Estimates, from a fitted model

# ML-estimated bulk modulus [gigapascals]; ML-estimated Debye temperature [K]; ML-estimated total thermal conductivity [W/mK]
SbCu (Pnma) | 72 241 31.9
Na3FeAs3H7O14 | 45.3 381 1.82
LaAg4Sb12 | 60 205 3.69
SrZrF6 | 40.7 298 2.17
Cs3S | 6.0 74.5 0.81
LaFePO0.95F0.05 | 98 362 3.66
Zr0.75Si0.25O2 | 221 534 5.0
BaFe3Ti4O12 | 171 550 1.99
Rb7Ag23Se9S6 | 37.2 163 0.316
MnAlCu1.9Au0.1 | 112 338 49.2
NiGe(OH)6 | 71 552 2.38
Pt4OSe3 | 122 191 4.65
K0.94Na0.06HoO2 | 85 397 3.90
HfZrTaTi (Im-3m) | 101 181 17.2
NdNbGeO6 (P1) | 139 446 2.30
YOs4As11.52P0.48 | 149 363 3.42
Nb2.94Pd0.06Sn0.9 (Pm-3n) | 162 235 9.8
HS3 | 9.4 209 2.22
ZnFeCrSn | 104 290 6.2
Sb4Se3 | 43.3 192 0.88
KNbCsO2F3 | 32.6 232 0.90
EuMnO4 | 111 386 3.81
P3O5 | 13.5 281 4.49
MnSi0.2C1.8N2 | 48.2 299 4.08